Rough figures, taken from calculations and perturbed at random

We ran approximate r2SCAN on substitutional Ge on the Al sublattice diffusing with a Al vacancy in charge state -2 in AlN (P63mc) (wurtzite) and found that its migration enthalpy (within the (0 0 1) plane) is 2.5 eV. When interstitial Ta carrying total charge +5 in Sc2O3 (bixbyite) is calculated with approximate HSE06 (remark: r2SCAN's barrier changed by -0.33 eV from the smaller supercell to the larger, so it may not be converged in the cell's size), the long-range migration barrier (in all three dimensions) is 3.27 eV. When the +2 state of Zr_int in BN (zinc-blende) is calculated with approximate r2SCAN, the hopping barrier for long-range diffusion (in all three dimensions) is 4.23 eV. When P(i)(+5) in HfO2 (Pca21) (polar orthorhombic) is calculated with approximate HSE06, the migration barrier (along [0 0 1]) is 0.9 eV. When Na on interstitial sites [+1] in GaN (wurtzite) is calculated with approximate r2SCAN, the migration energy (along [0 0 1]) is 2.59 eV. We ran approximate r2SCAN on Pd_Ti with a neighbouring V_Ti in rock-salt TiN and found that its migration barrier (in all three dimensions) is 2.73 eV. We ran approximate r2SCAN on migration of interstitial Ge in Al2O3 (R-3c) (corundum, charge 0) and found that its kinetic barrier to long-range diffusion (within the (0 0 1) plane) is 2.21 eV. When diffusing Cr interstitials with charge 0 in Hf0.5Zr0.5O2 in hafnia's polar orthorhombic form, with Hf and Zr in alternate (001) planes (unpaired electrons: 2) is calculated with approximate r2SCAN (remark: If the spin changes on the way, to 4 unpaired electrons, the barrier in r2SCAN could be as low as 1.94 eV; If the spin changes on the way, to 4 unpaired electrons, the barrier in HSE06 could be as low as 1.79 eV), the migration barrier (along [1 0 0]) is 2.69 eV. We ran approximate r2SCAN on migration of interstitial Co in ZrO2 (P21/c) (monoclinic, charge +3, unpaired electrons: 2) (remark: If the spin changes on the way, to 4 unpaired electrons, the barrier in r2SCAN could be as low as 2.93 eV) and found that its migration energy (within the (1 0 0) plane) is 3.22 eV. When Cr migration by the interstitial mechanism in GaP (F-43m) (zinc-blende, charge +1, unpaired electrons: 5) is calculated with approximate r2SCAN, the activation energy for migration (in all three dimensions) is 0.55 eV. When the -1 state of Br on interstitial sites in SnO (tetragonal) is calculated with approximate HSE06 (remark: The lowest form's or the saddle's largest moves, in the smaller cell and then in HSE06, add up to over 0.8 Å, so HSE06's value is less sure), the migration energy (within the (0 0 1) plane) is 0.78 eV.